Machine-learning estimates, not calculations

formula	system	functional	remark	(3+/2+) defect level above the top of the valence band [eV]
wurtzite gallium mononitride	(Mo_Ga + Fe_i) complex	surrogate HSE	shallow levels aren't counted	1.05